Estimates for ideal, clean interfaces

a film of Fm-3m Pb (100) on Pm-3m YPt3 (111) was studied in estimated r²SCAN+rVV10, where its work of separation equals 2.16 J/m2.
a film of P-3m1 Ge2Sb2Te5 (0001) on Pnma GeS (001) was studied in estimated r²SCAN+rVV10, where its work of separation equals 0.23 J/m2.
Pm-3m TiRe(111) on R3m KBrO3(11-20) was studied in estimated r²SCAN+rVV10 (remark: this method failed a lab check: work of separation), where its work of separation equals 5.51 J/m2.
a film of Fm-3m Ac (100) on P6/mmm ThNi2 (10-11) was studied in estimated r²SCAN+rVV10, where its work of separation equals 2.13 J/m2.
Within estimated r²SCAN+rVV10, a film of Fm-3m ScB12 (100) on P42/nmc ZrO2 (100) (remark: this method failed a lab check: work of separation) is found to have a work of separation of 2.06 J/m2.
Within estimated r²SCAN+rVV10, a film of Pm-3m TiRu (111) on Fm-3m Rb2O (111) (remark: this method failed a lab check: work of separation) is found to have a work of separation of 0.82 J/m2.
Im-3m Ta(110) on I4/mmm Sr2ZnN2(001) was studied in estimated r²SCAN+rVV10 (remark: this method failed a lab check: work of separation), where its work of separation equals 1.99 J/m2.
Within estimated r²SCAN+rVV10, P63/mmc Hf(10-10) on R-3c AlF3(01-12) (remark: this method failed a lab check: work of separation) is found to have a work of separation of 1.03 J/m2.
Within estimated r²SCAN+rVV10, a film of Fm-3m Pd (110) on Pbcn W2C (010) is found to have a work of separation of 4.55 J/m2.
Within estimated r²SCAN+rVV10, Rh(111) on Ru-ended RuSi(111) (caesium chloride structure) (remark: this method has passed no lab check, and failed one on pairs that react) is found to have a work of separation of 4.02 J/m2.
a film of Fm-3m NbN (100) on R-3m Y2C (0001) was studied in estimated r²SCAN+rVV10, where its work of separation equals 2.37 J/m2.
Within estimated r²SCAN+rVV10, a film of Pnma GeS (001) on Fm-3m KBr (100) is found to have a work of separation of 0.19 J/m2.
Within estimated r²SCAN+rVV10, a film of Fm-3m AcH2 (111) on Fm-3m Au (110) is found to have a work of separation of 2.36 J/m2.
a film of I4/mcm CuAl2 (110) on I41/amd ScPO4 (110) was studied in estimated r²SCAN+rVV10 (remark: this method failed a lab check: work of separation), where its work of separation equals 0.71 J/m2.
Within estimated r²SCAN+rVV10, a film of Pnma Co2Si (101) on Pm-3m RbCaF3 (100) (remark: this method failed a lab check: work of separation) is found to have a work of separation of 0.84 J/m2.
a film of P63/mmc Co (0001) on Im-3m Ta (110) was studied in estimated r²SCAN+rVV10, where its work of separation equals 4.94 J/m2.
Within estimated r²SCAN+rVV10, a film of Fd-3m YNi2 (100) on Cmcm NaAlF4 (010) (remark: this method failed a lab check: work of separation) is found to have a work of separation of 0.44 J/m2.
a film of P6222 NbGe2 (10-11) on P6422 TaSi2 (10-11) was studied in estimated r²SCAN+rVV10, where its work of separation equals 3.72 J/m2.
Within estimated r²SCAN+rVV10, P-6m2 WN(10-10) on I41md NbAs(103) is found to have a work of separation of 1 J/m2.
P63/mmc Be(0001) on Pnma CaTiO3(001) was studied in estimated r²SCAN+rVV10 (remark: this method failed a lab check: work of separation), where its work of separation equals 1.2 J/m2.
a film of I4/mcm Hf2Si (001) on R3m MoS2 (0001) was studied in estimated r²SCAN+rVV10 (remark: this method failed a lab check: work of separation), where its work of separation equals 2.06 J/m2.
a film of P63mc ZnS (10-10) [4H polytype] on Pc Ag2ZnSiS4 (010) was studied in estimated r²SCAN+rVV10, where its work of separation equals 0.58 J/m2.
Within estimated r²SCAN+rVV10, a film of P-3m1 PtSe2 (0001) on Fm-3m BaS (100) (remark: this method failed a lab check: work of separation) is found to have a work of separation of 0.45 J/m2.
a film of Fm-3m KCl (100) on F-43m ScPdSb (100) was studied in estimated r²SCAN+rVV10, where its work of separation equals 0.63 J/m2.
a film of P4/nmm Bi2OS2 (001) on Pnma Sb2S3 (101) was studied in estimated r²SCAN+rVV10, where its work of separation equals 0.28 J/m2.
Within estimated r²SCAN+rVV10, Pm-3m LuMg(111) on 4H SiC(10-10) (remark: this method failed a lab check: work of separation) is found to have a work of separation of 3.39 J/m2.
a film of R-3m B (01-12) on P2/c MgWO4 (010) was studied in estimated r²SCAN+rVV10, where its work of separation equals 2.4 J/m2.
Within estimated r²SCAN+rVV10, a film of Pm-3m HoTl (111) on Pnma Sr2Ge (010) (remark: this method failed a lab check: work of separation) is found to have a work of separation of 1.48 J/m2.
Within estimated r²SCAN+rVV10, Cmcm Hf3AlN(010) on P4/nmm Ta2Se(001) is found to have a work of separation of 2.05 J/m2.
Within estimated r²SCAN+rVV10, P-3m1 Co2AlSi2(0001) on R-3m KLaTe2(0001) (remark: this method failed a lab check: work of separation) is found to have a work of separation of 0.38 J/m2.
Pb(001) on HfO2(111) (baddeleyite structure) was studied in estimated r²SCAN+rVV10 (remark: this method failed a lab check: a work of adhesion's change between two substrates), where its work of separation equals 0.45 J/m2.
a film of Pm-3m HoTl (110) on Cmcm BaZnOS (110) was studied in estimated r²SCAN+rVV10 (remark: this method failed a lab check: work of separation), where its work of separation equals 2.16 J/m2.